Estimates from a network trained on simulations for known or invented materials (not calculations):

ML-r2SCAN run on HfIr2 [C2/m] finished: daylight through a 10 nm film = 18.4 %
ML-r2SCAN run on La2Hf21Si3O14 [P-1, #2] finished: daylight through a 10 nm film = 29.8 %
ML-r2SCAN run on Ta5Ga3 [I4/mcm, #140] finished: daylight through a 10 nm film = 22.4 %
ML-r2SCAN run on CaPdCuAs2 [I-4m2] finished: daylight through a 10 nm film = 35.4 %
ML-r2SCAN run on Pt3Nb2Mo2 [R-3m] finished: daylight through a 10 nm film = 13.7 %
ML-r2SCAN run on Nb2Ga24Sn3Au9 [P21212] finished: daylight through a 10 nm film = 12.3 %
ML-r2SCAN run on Sc3Ni6Ga2 [Im-3m] finished: daylight through a 10 nm film = 22.0 %
ML-r2SCAN run on V3ZnGaPd2Ru [P-42m, #111] finished: daylight through a 10 nm film = 14.6 %
ML-r2SCAN run on ZrPt9Sc2 [P4/mmm, #123] finished: daylight through a 10 nm film = 10.4 %
ML-r2SCAN run on FeTh2N3 [Immm, #71] finished: daylight through a 10 nm film = 54.1 %
ML-r2SCAN run on CrTa3CN3 [P3m1, #156] finished: daylight through a 10 nm film = 24.5 %
ML-r2SCAN run on Sc3Al3Ge3As2Pt [P-3, #147] finished: daylight through a 10 nm film = 22.2 %
ML-r2SCAN run on Ca2CuIn [P21/m] finished: daylight through a 10 nm film = 46.2 %
ML-r2SCAN run on Al6In3Cu3AgPt7 [Amm2, #38] finished: daylight through a 10 nm film = 29.0 %
ML-r²SCAN+rVV10 run on PdPtTe4 [C2/m] finished: daylight through a 10 nm film = 19.8 %
ML-r2SCAN run on Sc3ZnGa2 [P4/mmm, #123] finished: daylight through a 10 nm film = 19.4 %
ML-r2SCAN run on Zr3RuSr3Ge2 [P-62m, #189] finished: daylight through a 10 nm film = 28.6 %
ML-r2SCAN run on Ca5Pt2Zn [I4/mcm, #140] finished: daylight through a 10 nm film = 40.2 %
ML-r2SCAN run on SrW2 [P63/mmc, #194] finished: daylight through a 10 nm film = 23.8 %
ML-r2SCAN run on BaSrPm2Cu2Ni2 [Amm2] finished: daylight through a 10 nm film = 31.4 %
ML-r2SCAN run on Zr4Ir [I4/m, #87] finished: daylight through a 10 nm film = 21.2 %
ML-r2SCAN run on SbRhIr [P-43m, #215] finished: daylight through a 10 nm film = 22.8 %
ML-r2SCAN run on GdFe [Pm-3m, #221] finished: daylight through a 10 nm film = 26.3 %
ML-r2SCAN run on Hf3Th2Zn3 [Immm, #71] finished: daylight through a 10 nm film = 17.6 %